Output of a DFT surrogate for known or invented materials

Calculations on Al0.625Ga0.375As/In0.5Al0.5P on GaP(001) with ML-HSE06 + SOC (remark: this method failed a lab check) yield a hole barrier from the first layer into the second of 0.47 eV. With ML-HSE06 + SOC, we obtain for In0.25Al0.375Ga0.375As/In0.625Al0.375As on Ge(110) (remark: this method failed a lab check) a hole barrier from the first layer into the second of -0.14 eV. With ML-HSE06 + SOC, we obtain for Al0.5Ga0.5P/GaAs0.4375P0.5625 on AlAs0.8125P0.1875(001) (remark: this method failed a lab check) a hole barrier from the first layer into the second of -0.44 eV. Calculations on the In<sub>0.8125</sub>Al<sub>0.1875</sub>As<sub>0.875</sub>Sb<sub>0.125</sub>/Al<sub>x</sub>Ga<sub>1−x</sub>Sb (x = 0.75) heterojunction, pseudomorphic on GaSb(001) with ML-HSE06 + SOC (remark: this method failed a lab check) yield a hole barrier from the first layer into the second of -0.24 eV. With ML-HSE06 + SOC, we obtain for the Si<sub>1−x</sub>Ge<sub>x</sub> (x = 0.96875)/Ge heterojunction, pseudomorphic on GaAs(110) (remark: this method failed a lab check) a hole barrier from the first layer into the second of -0.03 eV. Calculations on the In<sub>x</sub>Ga<sub>1−x</sub>As (x = 0.375)/In<sub>0.3125</sub>Al<sub>0.3125</sub>Ga<sub>0.375</sub>P heterojunction, pseudomorphic on GaAs(110) with ML-HSE06 + SOC (remark: this method failed a lab check) yield a hole barrier from the first layer into the second of 0.79 eV. Calculations on the Si<sub>1−x</sub>Ge<sub>x</sub> (x = 0.21875)/Si heterojunction, pseudomorphic on Ge(110) with ML-HSE06 + SOC (remark: this method failed a lab check) yield a hole barrier from the first layer into the second of 0.11 eV. Calculations on the In<sub>0.25</sub>Al<sub>0.625</sub>Ga<sub>0.125</sub>As/Al<sub>x</sub>Ga<sub>1−x</sub>Sb (x = 0.875) heterojunction, pseudomorphic on InP(001) with ML-HSE06 + SOC (remark: this method failed a lab check) yield a hole barrier from the first layer into the second of -0.77 eV. With ML-HSE06 + SOC, we obtain for the CdSe/AlAs heterojunction, pseudomorphic on Si(001) (remark: this method failed a lab check) a hole barrier from the first layer into the second of -0.18 eV. With ML-HSE06 + SOC, we obtain for the In<sub>0.5</sub>Al<sub>0.0625</sub>Ga<sub>0.4375</sub>As/Hg<sub>0.125</sub>Zn<sub>0.25</sub>Cd<sub>0.3125</sub>Mg<sub>0.3125</sub>Se heterojunction, pseudomorphic on InAs(001) (remark: this method failed a lab check) a hole barrier from the first layer into the second of 0.92 eV. Calculations on the In<sub>0.1875</sub>Al<sub>0.8125</sub>As<sub>0.625</sub>P<sub>0.375</sub>/Si heterojunction, pseudomorphic on Zn<sub>0.5625</sub>Cd<sub>0.4375</sub>Se(001) with ML-HSE06 + SOC (remark: this method failed a lab check) yield a hole barrier from the first layer into the second of -0.49 eV. Calculations on the AlAs/InP heterojunction, pseudomorphic on GaAs(001) with ML-HSE06 + SOC (remark: this method failed a lab check) yield a hole barrier from the first layer into the second of -0.25 eV. Calculations on Al0.6875Ga0.3125P0.375Sb0.625/GaAs0.75Sb0.25 on Zn0.625Cd0.375Se(001) with ML-HSE06 + SOC (remark: this method failed a lab check) yield a hole barrier from the first layer into the second of -0.09 eV. With ML-HSE06 + SOC, we obtain for the Zn<sub>0.875</sub>Mg<sub>0.125</sub>Se<sub>0.9375</sub>Te<sub>0.0625</sub>/In<sub>x</sub>Al<sub>1−x</sub>As (x = 0.1875) heterojunction, pseudomorphic on In<sub>0.9375</sub>Ga<sub>0.0625</sub>P(110) (remark: this method failed a lab check) a hole barrier from the first layer into the second of -0.58 eV. Calculations on the GaAs/Hg<sub>0.3125</sub>Zn<sub>0.625</sub>Mg<sub>0.0625</sub>S heterojunction, pseudomorphic on ZnS<sub>0.3125</sub>Se<sub>0.6875</sub>(001) with ML-HSE06 + SOC (remark: this method failed a lab check) yield a hole barrier from the first layer into the second of 1.25 eV. Calculations on In0.1875Al0.25Ga0.5625N/Al0.3125Ga0.6875N on AlN(0001) with ML-HSE06 + SOC (remark: this method failed a lab check) yield a hole barrier from the first layer into the second of 0.35 eV. Calculations on the InAs/In<sub>0.375</sub>Al<sub>0.625</sub>As<sub>0.625</sub>Sb<sub>0.375</sub> heterojunction, pseudomorphic on GaSb(001) with ML-HSE06 + SOC (remark: this method failed a lab check) yield a hole barrier from the first layer into the second of -0.10 eV. Calculations on the AlN/In<sub>x</sub>Ga<sub>1−x</sub>N (x = 0.375) heterojunction, pseudomorphic on In<sub>0.1875</sub>Al<sub>0.8125</sub>N(0001) with ML-HSE06 + SOC (remark: this method failed a lab check) yield a hole barrier from the first layer into the second of -0.96 eV. Calculations on the GaAs<sub>1−x</sub>Sb<sub>x</sub> (x = 0.5)/In<sub>0.9375</sub>Al<sub>0.0625</sub>As<sub>0.8125</sub>Sb<sub>0.1875</sub> heterojunction, pseudomorphic on In<sub>0.5625</sub>Al<sub>0.4375</sub>Sb(001) with ML-HSE06 + SOC (remark: this method failed a lab check) yield a hole barrier from the first layer into the second of 0.34 eV. With ML-HSE06 + SOC, we obtain for InAs0.375P0.625/ZnTe on CdTe(001) (remark: this method failed a lab check) a hole barrier from the first layer into the second of 0.05 eV. With ML-HSE06 + SOC, we obtain for the In<sub>0.6875</sub>Ga<sub>0.3125</sub>P<sub>0.625</sub>Sb<sub>0.375</sub>/In<sub>0.4375</sub>Al<sub>0.125</sub>Ga<sub>0.4375</sub>P heterojunction, pseudomorphic on GaSb(001) (remark: this method failed a lab check) a hole barrier from the first layer into the second of 0.29 eV. Calculations on Hg0.625Cd0.375Se/Zn0.625Cd0.375S on GaAs(001) with ML-HSE06 + SOC (remark: this method failed a lab check) yield a hole barrier from the first layer into the second of 1.10 eV. With ML-HSE06 + SOC, we obtain for the Cd<sub>x</sub>Mg<sub>1−x</sub>S (x = 0.9375)/Al<sub>0.125</sub>Ga<sub>0.875</sub>As<sub>0.75</sub>P<sub>0.25</sub> heterojunction, pseudomorphic on InP(001) (remark: this method failed a lab check) a hole barrier from the first layer into the second of -1.46 eV. Calculations on InAs0.9375Sb0.0625/In0.8125Ga0.1875As0.5P0.5 on InAs0.9375Sb0.0625(110) with ML-HSE06 + SOC (remark: this method failed a lab check) yield a hole barrier from the first layer into the second of 0.13 eV. Calculations on the InAs<sub>0.375</sub>P<sub>0.0625</sub>Sb<sub>0.5625</sub>/In<sub>0.4375</sub>Al<sub>0.4375</sub>Ga<sub>0.125</sub>As heterojunction, pseudomorphic on In<sub>0.25</sub>Al<sub>0.75</sub>Sb(110) with ML-HSE06 + SOC (remark: this method failed a lab check) yield a hole barrier from the first layer into the second of 0.38 eV. Calculations on the In<sub>x</sub>Ga<sub>1−x</sub>As (x = 0.4375)/MgS<sub>1−x</sub>Se<sub>x</sub> (x = 0.1875) heterojunction, pseudomorphic on GaAs(110) with ML-HSE06 + SOC (remark: this method failed a lab check) yield a hole barrier from the first layer into the second of 2.46 eV. Calculations on In0.25Ga0.75As/In0.0625Al0.75Ga0.1875As on Si0.25Ge0.75(001) with ML-HSE06 + SOC (remark: this method failed a lab check) yield a hole barrier from the first layer into the second of 0.50 eV. Calculations on the Si<sub>1−x</sub>Sn<sub>x</sub> (x = 0.125)/Si<sub>1−x</sub>Ge<sub>x</sub> (x = 0.03125) heterojunction, pseudomorphic on Si<sub>0.75</sub>Ge<sub>0.25</sub>(110) with ML-HSE06 + SOC (remark: this method failed a lab check) yield a hole barrier from the first layer into the second of 0.39 eV. With ML-HSE06 + SOC, we obtain for In0.125Al0.875As0.375P0.625/In0.875Al0.125P on GaAs(001) (remark: this method failed a lab check) a hole barrier from the first layer into the second of -0.28 eV. With ML-HSE06 + SOC, we obtain for In0.125Ga0.875As/Hg0.3125Zn0.375Mg0.3125S0.6875Se0.3125 on GaAs(001) (remark: this method failed a lab check) a hole barrier from the first layer into the second of 1.19 eV. With ML-HSE06 + SOC, we obtain for the InP/Hg<sub>0.125</sub>Mg<sub>0.875</sub>S<sub>0.625</sub>Te<sub>0.375</sub> heterojunction, pseudomorphic on InP(001) (remark: this method failed a lab check) a hole barrier from the first layer into the second of 0.27 eV. With ML-HSE06 + SOC, we obtain for Al0.9375Ga0.0625Sb/Al0.75Ga0.25P0.3125Sb0.6875 on AlSb(001) (remark: this method failed a lab check) a hole barrier from the first layer into the second of -0.07 eV.